Estimated by a model fitted to DFT

α-SnO, Cd_Sn-Cl_O complex by ML-estimated HSE06 (remark: shallow levels aren't counted) -> transition level below conduction band (+1/-1) 0.46 eV
bixbyite In2O3, Fe atom occupying an In site paired with interstitial O by ML-estimated HSE06 (remark: shallow levels aren't counted) -> 0/-1 transition level relative to the CBM (downward) 0.25 eV
α-quartz SiO2, complex of zirconium replacing a silicon atom and a carbon atom at an interstitial site by surrogate HSE06 (remark: shallow levels aren't counted) -> depth of the +1/0 level below the CBM 4.4 eV
anatase TiO2, complex of Al at a Ti site and substitutional C on the O sublattice by ML-estimated HSE06 (remark: shallow levels aren't counted) -> E_C − ε(+3/+1) 0.28 eV
o-HfO2 [Pca21], nearest-neighbor pair of W on the Hf site and Te in place of one O atom by ML-predicted HSE06 (remark: shallow levels aren't counted) -> depth of the -1/-2 level below the CBM 1.15 eV
ceria (CeO2) [Fm-3m], Ba-on-Ce substitution in the first coordination shell of Cu on the Ce sublattice by ML-HSE06 (remark: shallow levels aren't counted) -> energy of the -1/-2 transition below the conduction band bottom 2.3 eV
alpha-Al2O3 [R-3c], nearest-neighbor pair of a N atom at an interstitial site and an extra, interstitial Cl atom by estimated HSE06 (remark: shallow levels aren't counted) -> distance of the -1/-2 level below the conduction band 3.04 eV
β-Ga2O3, one N atom in place of a host O atom next to As occupying one Ga site by ML-estimated HSE06 (remark: shallow levels aren't counted) -> charge transition level (+3/+2) below the conduction band minimum 3.39 eV
monoclinic ZrO2 [P21/c], complex of Cd substituting for Zr and Hf at a Zr site by ML-predicted HSE06 (remark: shallow levels aren't counted) -> transition level below conduction band (+1/0) 4.78 eV
wurtzite GaN, 1NN complex of Sn at a site normally held by Ga with Sb on the Ga sublattice by surrogate HSE06 (remark: shallow levels aren't counted) -> +2/+1 transition level relative to the CBM (downward) 0.22 eV
cubic Sc2O3 [Ia-3], interstitial F next to interstitial vanadium (V, which isn't a vacancy) by ML-HSE06 (remark: shallow levels aren't counted) -> (1+/0) level's depth below the conduction band minimum 1.87 eV
crystalline InGaZnO4, with Ga and Zn ordered in rows, vacant O site in the first coordination shell of one Cr atom in an interstitial position by ML-predicted HSE06 (remark: shallow levels aren't counted) -> depth of the +5/+4 level below the CBM 2.22 eV
wurtzite ZnO, nearest-neighbour configuration of substitutional Sn on the Zn site and Ga at a site normally held by Zn by surrogate HSE06 (remark: shallow levels aren't counted) -> +2/+1 transition level relative to the CBM (downward) 0.44 eV
hafnon (HfSiO4), nearest-neighbour configuration of the Si-on-Hf substitution and the Sn_Hf substitutional defect by ML-predicted HSE06 (remark: shallow levels aren't counted) -> energy of the -2/-3 transition below the conduction band bottom 1.41 eV
Si-I, nearest-neighbor pair of a Cr atom at an interstitial site and Te replacing a Si atom by surrogate HSE06 (remark: shallow levels aren't counted) -> +1/0 level below the conduction band minimum 0.04 eV
wurtzite AlN [P63mc], Be on Al's site next to Ta on Al's site by ML-predicted HSE06 (remark: shallow levels aren't counted) -> energy of the +1/0 transition below the conduction band bottom 1.52 eV